A fitted model's guesses for known or invented materials (not simulated directly)

Within ML-DFT (r2SCAN), the (10-10) surface of calcium yttrium palladium boride (CaYPd8B2) in P6/mmm is found to have a DFT-r2SCAN adsorption energy of atomic hydrogen of -0.7 eV.